Predictions of a model fitted to DFT for materials that may not exist (not first-principles results):

Ba/Ga₂AsSb(110) stack by ML-r2SCAN with HSE06 band edges (remark: this method failed a lab check) => ΦBp 0.34 eV
SrBi7Ti6S24 (P1) by ML-r2SCAN => formation energy per atom including spin-orbit coupling -0.95 eV per atom